Machine-learning estimates, not calculations

[ML-estimated r2SCAN+rVV10] bcc Cr(100) on orthorhombic LaYO3(100) (remark: this method failed a lab check: work of separation): work of interfacial separation = 1.48 J m-2
[ML-estimated r2SCAN+rVV10] Cmcm ZrGe2(010) on I4/mmm TiGa3(101): work of interfacial separation = 2.7 J m-2
[ML-estimated r2SCAN+rVV10] CsCl-type TbZn(100) on SiO2(100) (I-42d) (remark: this method failed a lab check: work of separation): work of interfacial separation = 3.1 J m-2
[ML-estimated r2SCAN+rVV10] Fm-3m Pt(111) on R-3 ScCl3(0001) (remark: this method failed a lab check: work of separation): work of interfacial separation = 0.41 J m-2
[ML-estimated r2SCAN+rVV10] cubic NaCl(110) on perovskite PrScO3(100): work of interfacial separation = 0.92 J m-2
[ML-estimated r2SCAN+rVV10] cubic LuMg(100) on hexagonal Pm(0001): work of interfacial separation = 2.1 J m-2
[ML-estimated r2SCAN+rVV10] Fm-3m SnF3(110) on P63/mmc AgAlO2(10-10): work of interfacial separation = 0.75 J m-2
[ML-estimated r2SCAN+rVV10] CsCl-type YbPd(111) on cubic Nb3Pt(111): work of interfacial separation = 3.33 J m-2
[ML-estimated r2SCAN+rVV10] Pm-3m LaMg(110) on Fm-3m Mg2Si(111) (remark: this method failed a lab check: work of separation): work of interfacial separation = 1.32 J m-2
[ML-estimated r2SCAN+rVV10] half-Heusler LiZnN(110) on monoclinic BaBiO3(111): work of interfacial separation = 1.88 J m-2
[ML-estimated r2SCAN+rVV10] fcc Ag(111) on tetragonal WSi2(110): work of interfacial separation = 2.3 J m-2
[ML-estimated r2SCAN+rVV10] tetragonal BaSrTi2O6(100) [perovskite (110)] on tetragonal Si3Ge(112) [diamond structure (110)]: work of interfacial separation = 1.89 J m-2
[ML-estimated r2SCAN+rVV10] hexagonal Ti5Si3(10-11) on SnSe(100) (Pnma) (remark: this method failed a lab check: work of separation): work of interfacial separation = 2.19 J m-2
[ML-estimated r2SCAN+rVV10] C49 ZrSi2(021) on hexagonal Ho(10-10): work of interfacial separation = 3.16 J m-2
[ML-estimated r2SCAN+rVV10] fcc Pt(110) on β-W(110): work of interfacial separation = 6.01 J m-2
[ML-estimated r2SCAN+rVV10] α-Ti3AlC2(0001) on chalcopyrite MgGeP2(110) (remark: this method failed a lab check: work of separation): work of interfacial separation = 3.22 J m-2
[ML-estimated r2SCAN+rVV10] L12 HfIr3(100) on fcc Pb(100): work of interfacial separation = 3.01 J m-2
[ML-estimated r2SCAN+rVV10] CuPd(110)/C(110) (diamond structure) interface (remark: this method failed its lab check): work of separation (WoS) = 3.57 J m-2
[ML-estimated r2SCAN+rVV10] cubic YPd3(110) on cubic VH2(110): work of interfacial separation = 3.07 J m-2
[ML-estimated r2SCAN+rVV10] cubic Ir(100) on cubic CeO2(110) (remark: this method failed a lab check: work of separation): work of interfacial separation = 2 J m-2
[ML-estimated r2SCAN+rVV10] hexagonal PdTe(0001) on cubic Th3P4(110) (remark: this method failed a lab check: work of separation): work of interfacial separation = 2.07 J m-2
[ML-estimated r2SCAN+rVV10] Cmcm Fe3Al2Si4(010) on Fm-3m BaTe(100) (remark: this method failed a lab check: work of separation): work of interfacial separation = 0.82 J m-2
[ML-estimated r2SCAN+rVV10] rhombohedral Bi3Se4(0001) on cubic AlP(110) (remark: this method failed a lab check: work of separation): work of interfacial separation = 0.89 J m-2
[ML-estimated r2SCAN+rVV10] tetragonal ZrO2(101) on trigonal Pr2O2S(01-11): work of interfacial separation = 1.06 J m-2